Neural-network predictions (not simulated directly).

[ML-r2SCAN, quasi-harmonic to first order] triclinic Sr2InTaO6 (#2): r²SCAN orientation-averaged coefficient of linear thermal expansion at 300 K = 7.5 ×10⁻⁶ K⁻¹
[ML-hybrid DFT (HSE06)] monoclinic MgZn8CuF20 (#12): formation enthalpy = -2.56 eV per atom
[ML-DFT-PBEsol] La3Pt4Ge6 (Fmmm): formation enthalpy = -0.92 eV per atom
[an ML model of a dielectric-dependent hybrid + spin-orbit coupling] Ba0.5Pb0.5Sn0.75Ti0.25O3/SrSnO3 heterostructure, strained to BaSnO3 (001) (remark: this method failed a lab check): valence band offset (Ba0.5Pb0.5Sn0.75Ti0.25O3 relative to SrSnO3) = 0.75 eV
[ML-r2SCAN+U and HSE06] monoclinic AgMnO2 (#12): ε_inf = 5.86
[ML-r2SCAN+rVV10] tetragonal CsMgBi (#129): hole effective mass = 0.54 m0
[ML-hybrid DFT (HSE06)] Cu2PdSi (P3m1): estimated band-gap energy = 0.00 eV
[ML-r2SCAN+rVV10 with HSE06 band edges] Au(111)/rock salt-type CaO(001): electron barrier height = 3.63 eV
[ML-DFT (r2SCAN)] cubic Ga (#225), dilute Ca impurity: enthalpy of dissolution of the solute from its elemental form = -0.78 eV
[ML-DFT (r2SCAN)] (Ga,Tm)Ox-inserted amorphous SiO2/HfO2 (inserted cations: 50% Ga, 50% Tm) (remark: a learned potential made the glass; this method failed a lab check; the HfO2 is largely crystalline): threshold voltage shift = -0.078 V
[ML-r2SCAN+U] monoclinic Y15ScMo16O48 (#8): electron effective mass = 4.3 m0
[ML-HSE06 on a learned potential's paths] monoclinic BaFe2O(PO4)2 (#5), barium vacancy hopping, ion charge: 2, path: the easiest: migration barrier = 1.84 eV
[ML-HSE06 + spin-orbit coupling] In0.6875Al0.0625Ga0.25As0.625P0.375/In0.5Al0.25Ga0.25As0.3125P0.6875 on InP(110) (remark: this method failed a lab check): conduction band offset (In0.5Al0.25Ga0.25As0.3125P0.6875 relative to In0.6875Al0.0625Ga0.25As0.625P0.375) = 0.26 eV
[ML-DFT (r2SCAN)] (101) tetragonal KLiCo6Ru4Pt4O24 surface (#129): work function Φ = 4.87 eV
[ML-DFT (r2SCAN)] CaBr2 (Fm-3m), (111) surface: VBM depth below vacuum = 7.30 eV
[ML-DFT (r2SCAN)] (103) monoclinic V2Sn3Te4 surface (#12): work function Φ = 4.41 eV
[ML-DFT (r2SCAN)] Hf2Ga deposited on InAs(100): γ_int = -0.04 J/m²
[ML-r2SCAN+rVV10] MgPSe3(0001) [R-3] deposited on AgTaF6(102) [P42/mcm] (remark: this method failed a lab check): work per unit area to separate the interface into two free surfaces = 0.25 J/m²
[ML-r2SCAN with HSE06 band edges] FeP4 (P21/c), C on P's site, in the growth that favours it most (remark: further charges may be stable): ΔHf (EF = E_VBM + Eg/2) = 2.01 eV
[ML-r2SCAN+rVV10] triclinic Mg2ZnNi6As6 (#1): bare plasma frequency ωpl = 3.14 eV
[ML-r2SCAN+rVV10] amorphous SiBON (25.9 at.% Si, 13.4 at.% B, 38.2 at.% O and 22.5 at.% N) (remark: a learned potential made the glass): mass density = 2.33 g/cm^3
[ML-DFT (r2SCAN)] (20-21) hexagonal Ba6Mg2NbSi9 surface (#191): work function Φ = 2.88 eV
[ML-DFT (r2SCAN)] Ni2P deposited on AlAs(001): γ_int = 0.97 J/m²
[ML-DFT (r2SCAN)] aluminum containing dissolved tellurium at 700 kelvin: free energy of grain boundary segregation = -1.08 eV